A fitted model's guesses for materials that may not exist (not calculations).

Within ML-r2SCAN, the (111) surface of CaB6 [Pm-3m] is found to have a tensile surface stress averaged over directions of 0.4 N/m.
Within ML-r2SCAN, the (103) surface of Sr$_{3}$Y$_{2}$O$_{6}$ [I4/mmm] is found to have a tensile surface stress averaged over directions of 0.1 N/m.
The (01$\bar{1}$) surface of Bi$_{6}$RuTe$_{12}$ [P$\bar{1}$] was studied in ML-r2SCAN, where its tensile surface stress averaged over directions equals 0.2 N/m.
Within ML-r2SCAN, the (20$\bar{1}$) surface of Y$_{3}$RhSi$_{3}$ [C2/m] is found to have a tensile surface stress averaged over directions of 1.5 N/m.
The (010) surface of Sr6SiP4 [Cmcm] was studied in ML-r2SCAN+rVV10, where its tensile surface stress averaged over directions equals 0.2 N/m.
Within ML-r2SCAN, the (101) surface of Ba2La2In [Immm] is found to have a tensile surface stress averaged over directions of 0.5 N/m.
The (010) surface of ScSb(P$_{2}$O$_{7}$)$_{2}$ [Pna2$_{1}$] was studied in ML-r2SCAN, where its tensile surface stress averaged over directions equals 0.9 N/m.
The (100) surface of GeTiO$_{4}$ [I4$_{1}$md] was studied in ML-r2SCAN+U, where its tensile surface stress averaged over directions equals 1.2 N/m.
Within ML-r2SCAN, the (10-10) surface of Hf5Sn3C [P63/mcm] is found to have a tensile surface stress averaged over directions of 3.0 N/m.
The (0001) surface of Co4CuO2 [P6222] was studied in ML-r2SCAN, where its tensile surface stress averaged over directions equals 1.4 N/m.
Within ML-r2SCAN, the (10$\bar{1}$) surface of Sr$_{3}$La$_{3}$Y$_{10}$Al$_{8}$Ge$_{16}$ [C2/m] is found to have a tensile surface stress averaged over directions of 1.1 N/m.
The (11-20) surface of AlN [P63mc] was studied in ML-r2SCAN, where its tensile surface stress averaged over directions equals -0.9 N/m.